Surrogate-model predictions

Crystal, Theory, Remark, Work of separation W_sep [J m-2]
P63/mmc Ru2B3(10-10) on Pnnm Pd2B(010), ML-predicted r2SCAN+rVV10, -, 3.32
body-centered cubic Mo(111) on top of rhombohedral RbPrSe2(0001), ML-predicted r2SCAN+rVV10, this method failed a lab check: work of separation, 0.55
cubic ScPt(110) on top of cubic Ir(111), ML-predicted r2SCAN+rVV10, -, 4.14
β-DyH2(111) on top of orthorhombic YSi(010), ML-predicted r2SCAN+rVV10, -, 1.37
face-centered cubic Rh(100) on top of body-centered cubic Li(111), ML-predicted r2SCAN+rVV10, -, 3.4
Au(001) deposited on rock salt-type KBr(001), ML-predicted r2SCAN+rVV10, this method failed a lab check: a work of adhesion's change between two substrates, 0.48
Rh(001) deposited on N-terminated antiperovskite-type Ti3AlN(111), ML-predicted r2SCAN+rVV10, "this method has passed no lab check, and failed one on pairs that react", 4.65
tetragonal Mo2N(001) on top of orthorhombic Na2PtO2(010), ML-predicted r2SCAN+rVV10, this method failed a lab check: work of separation, 2.09